Rough figures, taken from calculations and perturbed at random

approximate HSE06 run on 4H-SiC [P63mc], B_C-B_Si complex finished: binding energy with the Fermi level at the conduction band's bottom = -0.45 eV
approximate HSE06 run on monoclinic HfO2 [P21/c], one C atom in place of a host O atom directly beside interstitial F (remark: C_O–F_i(+3) can rearrange into a lower defect; C_O–F_i(+1) can rearrange into a lower defect; C_O–F_i can rearrange into a lower defect) finished: ε(+3/+1) referenced to the valence band edge = 2.54 eV